Y₃WO₆(BO₃) in P6₃, No. 173 | ML-r2SCAN meta-GGA | longitudinal g_max: 36 mV m/N
La3WO6(BO3) in P63 | ML-r2SCAN meta-GGA | longitudinal g_max: 35 mV m/N
BaBi6Si3B6O24F2 in P3m1 | ML-r2SCAN meta-GGA | longitudinal g_max: 37 mV m/N
Na2MgSi in P-43m | ML-r2SCAN meta-GGA | longitudinal g_max: 12 mV m/N
MgCa₃Cu₂O₆ in Cm, No. 8 | ML-r2SCAN and HSE06 | longitudinal g_max: 18 mV m/N
Sn₃P₄ in P-43m, No. 215 | ML-r2SCAN meta-GGA | longitudinal g_max: 15 mV m/N
cobalt(IV) oxide in P6₃mc, No. 186 | ML-r2SCAN+U+rVV10 and r2SCAN+U | longitudinal g_max: 17 mV m/N
RbCd(CO₃)F in P-6c2, No. 188 | ML-r2SCAN meta-GGA | longitudinal g_max: 13 mV m/N
Cu2ZnSiSe2S2 in Fmm2 | ML-r2SCAN meta-GGA | longitudinal g_max: 13 mV m/N
Cs₂Ag₃As₅Se₁₀ in Cc, No. 9 | ML-r2SCAN meta-GGA | longitudinal g_max: 109 mV m/N
Mg₂ZnCdSe₄ in I-42m, No. 121 | ML-r2SCAN+rVV10 and r2SCAN | longitudinal g_max: 61 mV m/N
Zn₂InPS₂ in Cmc2₁, No. 36 | ML-r2SCAN+rVV10 and r2SCAN | longitudinal g_max: 25 mV m/N
Ca₂MnGe₂O₇ in P-42₁m, No. 113 | ML-r2SCAN+U and HSE06 | longitudinal g_max: 22 mV m/N
ordered NaSe₀.₅S₁.₅ in Cm, No. 8 | ML-r2SCAN+rVV10 and r2SCAN | longitudinal g_max: 100 mV m/N
Ag2GeN2 in I-42d | ML-r2SCAN meta-GGA | longitudinal g_max: 12 mV m/N
lithium gallium disulfide in I-42d, No. 122 | ML-r2SCAN+rVV10 and r2SCAN | longitudinal g_max: 43 mV m/N
Ca₃(LuH₄)₃(LuO₃) in Cmc2₁, No. 36 | ML-r2SCAN meta-GGA | longitudinal g_max: 19 mV m/N
Ag₂MgSiTe₂O₂ in C2, No. 5 | ML-r2SCAN+rVV10 and r2SCAN | longitudinal g_max: 87 mV m/N
Si₂₄Se₄₇S in P1, No. 1 | ML-r2SCAN+rVV10 and r2SCAN | longitudinal g_max: 38 mV m/N
AgInCr₄Se₈ in P1, No. 1 | ML-r2SCAN+U and HSE06 | longitudinal g_max: 16 mV m/N
BaSr₂Si₂O₇ in Pmn2₁, No. 31 | ML-r2SCAN meta-GGA | longitudinal g_max: 16 mV m/N
Cd₂In₂Ga₂TeSeS₆ in R3, No. 146 | ML-r2SCAN meta-GGA | longitudinal g_max: 71 mV m/N
Y₃AlVS₇ in P6₃, No. 173 | ML-r2SCAN and HSE06 | longitudinal g_max: 66 mV m/N
InCrGaO₆ in P4₂nm, No. 102 | ML-r2SCAN+U and HSE06 | longitudinal g_max: 31 mV m/N
Mg₄MnGa₇S₁₆ in I-4m2, No. 119 | ML-r2SCAN meta-GGA | longitudinal g_max: 42 mV m/N
RuAsP in Pmn21 | ML-r2SCAN meta-GGA | longitudinal g_max: 2 mV m/N
Cd₅Fe₄Se₁₁ in Pmn2₁, No. 31 | ML-r2SCAN+rVV10 and HSE06 | longitudinal g_max: 40 mV m/N
BeInAlTe₄ in I-4, No. 82 | ML-r2SCAN+rVV10 and r2SCAN | longitudinal g_max: 23 mV m/N
YBiAg₂O₆ in R3, No. 146 | ML-r2SCAN+U and HSE06 | longitudinal g_max: 55 mV m/N
Sr2MgSbAs in Cmc21 | ML-r2SCAN+rVV10 and r2SCAN | longitudinal g_max: 74 mV m/N
Be₁₅VS₁₆ in R3m, No. 160 | ML-r2SCAN and HSE06 | longitudinal g_max: 24 mV m/N
LiSiCl₂ in Cc, No. 9 | ML-r2SCAN meta-GGA | longitudinal g_max: 139 mV m/N